Machine-learning estimates, not calculations

Crystal & Space group & Case & Functional & Remark & (2+/1+) charge transition level above the VBM [eV] \\
\hline
hafnium oxide & Pca2$_{1}$, no. 29 & Al atom occupying a Hf lattice site neighboring a Lu atom occupying a Hf lattice site (AlHf–LuHf) & surrogate HSE06 & shallow levels aren't counted & 0.39 \\